non-crystalline 61.3Ta₂O₅·38.7TeO₂ was studied in ML-r2SCAN+rVV10 (remark: a learned potential made the glass), where its formation energy relative to the pure elements equals -2.6 eV/atom.
Within ML-r2SCAN+rVV10, non-crystalline 54.6SnO₂·31.7GeO₂·9.3In₂O₃·4.4ZrO₂ (remark: a learned potential made the glass) is found to have a formation energy relative to the pure elements of -1.8 eV/atom.
non-crystalline 20.3La₂O₃·36.5HfO₂·14.9Ta₂O₅·28.4TeO₂ was studied in ML-r2SCAN+rVV10 (remark: a learned potential made the glass), where its formation energy relative to the pure elements equals -3.0 eV/atom.
Within ML-r2SCAN+rVV10, non-crystalline 65.5ZnO·21.2Ga₂O₃·13.3SiO₂ (remark: a learned potential made the glass) is found to have a formation energy relative to the pure elements of -1.9 eV/atom.
Within ML-r2SCAN+rVV10, amorphous Sb56P8Se17Te19 (remark: a learned potential made the glass) is found to have a formation energy relative to the pure elements of 0.0 eV/atom.
Within ML-DFT-r2SCAN, a-Co₇₃Zr₁₆P₁₁ (remark: a learned potential made the glass) is found to have a formation energy relative to the pure elements of -0.2 eV/atom.
non-crystalline 65.1SnO₂·16.3In₂O₃·18.6SiO₂ was studied in ML-r2SCAN+rVV10 (remark: a learned potential made the glass), where its formation energy relative to the pure elements equals -1.9 eV/atom.
non-crystalline Al₁₃Te₈₇ was studied in ML-r2SCAN+rVV10 (remark: a learned potential made the glass), where its formation energy relative to the pure elements equals 0.0 eV/atom.
amorphous Sr58Si42 oxynitride with 25% N was studied in ML-r2SCAN+rVV10 (remark: a learned potential made the glass), where its formation energy relative to the pure elements equals -2.7 eV/atom.
non-crystalline 51.1SiO₂·35.2HfO₂·13.6Al₂O₃ was studied in ML-r2SCAN+rVV10 (remark: a learned potential made the glass), where its formation energy relative to the pure elements equals -3.2 eV/atom.
amorphous Sb23Hf20Se57 was studied in ML-r2SCAN+rVV10 (remark: a learned potential made the glass), where its formation energy relative to the pure elements equals -0.8 eV/atom.
a-Nb₇₃Si₇P₂₀ was studied in ML-r2SCAN+rVV10 (remark: a learned potential made the glass), where its formation energy relative to the pure elements equals -0.5 eV/atom.
amorphous Y66La29Al5 oxide was studied in ML-r2SCAN+rVV10 (remark: a learned potential made the glass), where its formation energy relative to the pure elements equals -3.7 eV/atom.
non-crystalline Po₂₂Ge₃₄Si₁₁Te₃₃ was studied in ML-r2SCAN+rVV10 (remark: a learned potential made the glass), where its formation energy relative to the pure elements equals 0.1 eV/atom.
Within ML-r2SCAN+rVV10, non-crystalline 76.5SiO₂·20.4Al₂O₃·3.1P₂O₅ (remark: a learned potential made the glass) is found to have a formation energy relative to the pure elements of -3.0 eV/atom.
Within ML-r2SCAN+rVV10, non-crystalline Ag₁₁Te₄₁Se₄₈ (remark: a learned potential made the glass) is found to have a formation energy relative to the pure elements of 0.1 eV/atom.